Surrogate-model predictions

surrogate r2SCAN run on Si in Fd-3m, Fe migration by the vacancy mechanism, diamond-cubic, on Si's site, paired with a vacancy of Si, charge +1 finished: diffusion barrier = 1.36 eV
ML-HSE06 run on ZnS in F-43m, migration of interstitial Co, zinc-blende, charge +1 finished: hopping barrier for long-range diffusion = 0.63 eV
ML-estimated r2SCAN run on AlN in P63mc, interstitial Pd diffusion, wurtzite, charge +2 finished: migration barrier = 1.51 eV
ML-predicted r2SCAN run on GaN in P63mc, Se in interstitial configuration in charge state +2, wurtzite finished: energy barrier for diffusion (excluding formation) = 1.17 eV